ML-r2SCAN predicts that Zr5Si3 on BeTe(001) has an interfacial energy γ of 0.57 J/m^2. ML-r2SCAN predicts that a neutral La vacancy in LaRu2Ge2 (I4/mmm) (La-rich) has an E_f of 5.04 eV.